glassy Si58N33O9 (ρ = 2.349 g/cm³) / ML-r2SCAN+rVV10 (remark: a learned potential made the glass) / modulus of elasticity in tension: 134 GPa
glassy Si0.52Al0.3Y0.18O1.37N0.26 / ML-r2SCAN+rVV10 (remark: a learned potential made the glass) / modulus of elasticity in tension: 114 GPa